Machine-learning estimates, not calculations

Calculations on N atom at an interstitial site in the -1 charge state in β-Ga2O3 with estimated r2SCAN yield a diffusion barrier of 1.55 eV. With ML-estimated r2SCAN, we obtain for As_La bound to a nearest-neighbour La vacancy in charge state -1 in La2O3 (P-3m1) (hexagonal) a hopping barrier for long-range diffusion of 2.28 eV. With ML-estimated HSE06, we obtain for Pt(i) carrying total charge 0 in MgO (rock-salt) a migration energy of 1.06 eV. Calculations on Cr on interstitial sites in charge state 0 in GeO2 (rutile) with ML-estimated r2SCAN yield a migration barrier of 1.11 eV.